About these data: all values are estimated by a machine-learned model of the named method and are neither calculated nor measured. Some random noise has been added.

The value we adopt for the estimated r2SCAN work of separation (relaxed, with the impurity staying on whichever surface gives the lower energy) of Sb(0001) bonded to wurtzite-type ZnO(10-10) with 1.00 ML of Cl in between (remark: not checked against measurements) is 0.2 J/m2.
Applied to Au(001) in contact with Si-ended FeSi-type CoSi(111) across an interface containing 1.1e15 F atoms per square centimetre (remark: not checked against measurements), estimated r2SCAN gives the film-substrate work of separation (including relaxation, with the impurity remaining on the surface where it is more stable) as 0.15 J/m2.
As for Na(110) on baddeleyite-type ZrO2(111) with 0.62 ML of Cl trapped beneath the film (remark: not checked against measurements), the relaxed film-substrate work of separation with estimated r2SCAN comes out at about 0.8 J/m².
[estimated r2SCAN] The relaxed separation work for Bi(0001)/MnP-type NiSi(210) with a sheet density of 1.0e15 B atoms per cm² between film and substrate (remark: not checked against measurements) is about 0.40 J/m2.
Result for the Os(0001)/δ-MoN-type MoN(0001) stack with an amount of Ti equivalent to 0.46 ML between the layers (remark: not checked against measurements), estimated r2SCAN level, interfacial work of separation: 3.51 J/m2.
Estimated r2SCAN+rVV10 predicts the work of separation after relaxation for a layer of CoAl(110) on a substrate of TaN(11-20) (ε-TaN structure) with S impurities at 1.0e15 cm⁻² sandwiched between them (remark: this method has passed no lab check, and failed one on pairs that react) to be 0.6 J/m2.
The relaxed separation work for the interface between Zn(0001) and V-ended V3Si(111) (A15 structure) containing B at an areal density of 6.6 nm^-2 (remark: this method has passed no lab check, and failed one on pairs that react), according to estimated r2SCAN+rVV10, is about 2.85 J/m².
The estimated r2SCAN prediction for the relaxed adhesion energy (work per area to split the interface, minimized over which surface keeps the impurity) of the Mo(110)/SiO2(0001) (quartz structure) stack with 12.2 atoms of N per square nanometre between the layers (remark: not checked against measurements) is 0.2 J/m2.
For the interface between Os(0001) and PdCoO2(01-12) (delafossite structure) containing F impurities at 1.0e15 cm⁻² (remark: not checked against measurements), the relaxed film-substrate work of separation expected from estimated r2SCAN is 1.0 J/m².
If you need the work of adhesion (energy per area to part the interface into relaxed surfaces, leaving the impurity where the energy is lower) for a film of Ag(001) on anti-rutile-type Ti2N(101) with C at an areal density of 8.2 nm^-2 at the interface (remark: this method has passed no lab check, and failed one on pairs that react), estimated r2SCAN+rVV10 gives 1.59 J/m2.
For a system consisting of the Pt(111)/andalusite-type Al2SiO5(001) interface with 0.18 ML of O (remark: not checked against measurements), the estimated r2SCAN relaxed work of adhesion is 0.5 J/m².
Estimated impurity-modified work of separation for an interface holding Ti at an areal density of 6.0 nm^-2 between Bi(0001) and wurtzite-type ZnO(10-10) (remark: not checked against measurements) (estimated r2SCAN): about 1.5 J/m².
System: anti-anatase-type Mo2N(100) coated with In(101), with O at an areal density of 7.4 nm^-2 at the boundary (remark: not checked against measurements); functional: estimated r2SCAN; relaxed work of separation (impurity left on the energetically preferred surface): about 0.93 J/m2.
